ML estimates for known or invented materials (not simulated directly)

According to ML-r2SCAN, Mg2HgS3 in Cc has a static dielectric constant of 9.

According to ML-r2SCAN, Cu4ZrS4 in I-42m has a static dielectric constant of 10.

According to ML-r2SCAN, GeSb2Se6 in P1 has a static dielectric constant of 20.

According to ML-r2SCAN and r2SCAN+rVV10, bismuth telluroiodide in P63mc has a static dielectric constant of 24.

At the ML-HSEsol level, Cs4CuAlTe4 in I222 shows a static dielectric constant of 8.

According to ML-r2SCAN and r2SCAN+rVV10, SrBi2O4 in C2/m has a static dielectric constant of 18.

According to ML-r2SCAN, Ho(TeO3)Cl in Pnma has a static dielectric constant of 10.

According to ML-r2SCAN+U and HSE06, FeZrF6 in P-1 has a static dielectric constant of 6.2.

According to ML-HSE06, Y3ScO4Br4 in Amm2 has a static dielectric constant of 12.

According to ML-r2SCAN, Sr3Al12Se7O14 in R3 has a static dielectric constant of 9.

According to ML-r2SCAN, pyrite-type SiN2 has a static dielectric constant of 11.

At the ML-r2SCAN and r2SCAN+rVV10 level, Al2GeTe in I-42d shows a static dielectric constant of 12.

According to ML-r2SCAN, Mg2CdTeS2 in Cmc21 has a static dielectric constant of 8.

At the ML-r2SCAN level, CaMgBe2H8 in P-3 shows a static dielectric constant of 9.

According to ML-PBEsol+U, cobalt metavanadate in C2/m has a static dielectric constant of 17.

At the ML-r2SCAN+U and HSE06 level, RaMnO3 in R-3m shows a static dielectric constant of 20.

According to ML-r2SCAN+rVV10, AlGeSiP in Pmc21 has a static dielectric constant of 12.

According to ML-r2SCAN and r2SCAN+rVV10, RbTlCdCl6 in P312 has a static dielectric constant of 6.1.

At the ML-r2SCAN and PBEsol+U level, CsCuSiS4 in I4/mcm shows a static dielectric constant of 7.

According to ML-PBEsol+U, Pb3GeO4 in I-43m has a static dielectric constant of 20.

At the ML-r2SCAN+U and HSE06 level, Co6CCuO8 in P4/mmm shows a static dielectric constant of 11.

According to ML-r2SCAN+rVV10 and HSE06, C3H10Mn2N2Se2 in Cmc21 has a static dielectric constant of 5.0.

At the ML-r2SCAN+rVV10 and HSE06 level, Cs2IrNCl5 in P1 shows a static dielectric constant of 5.3.

According to ML-r2SCANh, Co2HgMoO6 in I4/m has a static dielectric constant of 14.